* SrS(100) grown on Ta2N(0001): ML-r²SCAN+rVV10 (remark: this method failed a lab check) work per unit area to separate the interface into two free surfaces 1.64 J/m²
* CaCd8Tl4 in #139: ML-r2SCAN plasma frequency 5.14 eV
* TiTa2B6 in #191: ML-r2SCAN compression modulus 303 GPa
* NaI·2H2O in #14: ML-r²SCAN+rVV10 conduction-band effective mass 0.39 mₑ
* glassy Al0.57Y0.27Hf0.16O0.65N0.62: ML-r²SCAN+rVV10 (remark: a learned potential made the glass) density (d) 5.01 g/cm³
* Sm2ScN3 in P-3m1: ML-B3LYP (remark: without LO-TO splitting) highest optical phonon frequency at Γ 564 cm^-1
* KNbW6S14 in #174: ML-HSE06 electronic part of the relative permittivity (ε_el) 7.86
* Rb6WO6 in #148: ML-r2SCAN conduction-band effective mass 0.58 mₑ
* SrHfO3/KTaO3 on CaTiO3(001): an ML model of a dielectric-dependent hybrid + SOC (remark: this method failed a lab check) CBM of the second layer relative to the first layer -2.39 eV
* glassy Al0.93Hf0.07O1.02N0.34: ML-r²SCAN+rVV10 (remark: a learned potential made the glass) density (d) 3.77 g/cm³
* monolayer α-In2Se3 (tetrahedral In down) on Pb(111): ML-r²SCAN+rVV10 rigid work of separation 0.33 J/m²
* Sr2InAu4Cl16F3 in P-3m1: ML-r2SCAN electronic part of the relative permittivity (ε_el) 3.26
* Cd3Ga2S6 in #146: ML-r²SCAN+rVV10 estimated electronic band gap 1.98 eV
* Na2CeCrF8 in #2: ML-r²SCAN+U conduction-band effective mass 7.8 mₑ
* Li3SbO3 in I-43m, Te on Sb's site: ML-HSE06 (remark: further charges may be stable) trap level E_t − E_v (0/1-) 3.72 eV
* monolayer ZrNCl on Ag(111): ML-r²SCAN+rVV10 with HSE06 band edges (remark: this method failed a lab check) n-SBH 0.12 eV
* glassy Se58Te25Ge17: an ML model of a learned potential mass per unit volume 4.49 g/cm³
* NaMn2Cl5 in #140, (101) face, from the bulk band edges: ML-HSE06 IP 7.80 eV
* CaRuSi in P4/nmm, neutral Ca vacancy, Ca-rich: ML-r2SCAN defect formation enthalpy ΔH_f 3.04 eV
* NbIr3 in Pm-3m: ML-PBEsol ρ(300 K) 7.7 μΩ cm
* Tm4HgTe2 in #63: ML-r2SCAN intraband plasma energy at the r2SCAN level 2.42 eV
* LiAl2(OH)6Br layered double hydroxide: ML-r²SCAN+rVV10 rigidity modulus 25.3 GPa
* Ag2PbO2 in #15: ML-r2SCAN average lattice thermal conductivity κ_L at room temperature without isotope scattering (Boltzmann transport equation, r2SCAN) 2.43 W/mK
* P-3m1 BaMg2P2(0001) on I4/mmm Bi2O2Te(103): ML-r²SCAN+rVV10 (remark: this method failed a lab check) work per unit area to separate the interface into two free surfaces 1.03 J/m²
* amorphous SiO2/HfO2 with a mixed-oxide dipole layer (75% Ga, 25% Y): ML-r2SCAN (remark: a learned potential made the glass; this method failed a lab check; the HfO2 is largely crystalline) ΔV_T -0.034 V
* LuTl7O24 in #14: ML-r²SCAN+U ΔE_f -0.54 eV atom⁻¹
* glassy Se74Sb13Ge13: ML-HSE06 (remark: a learned potential made the glass) estimated E_g excluding tail states 2.01 eV
* Se3Co4B3 in P63mc, (21-30) surface: ML-r2SCAN electron work function 4.88 eV
* film of PdAs2 on c-BN(001): ML-r²SCAN with HSE06 band edges (remark: this method failed a lab check) n-SBH 3.28 eV
* LaOs2 on ZnSe(110): ML-r²SCAN with HSE06 band edges (remark: this method failed a lab check) n-SBH 0.45 eV
* glassy Al0.9Si0.1O1.13N0.28: ML-r²SCAN+rVV10 (remark: a learned potential made the glass) density (d) 3.10 g/cm³
* Y5AlInN7 in #47: ML-r2SCAN high-frequency dielectric constant ε_∞ (r2SCAN) 7.57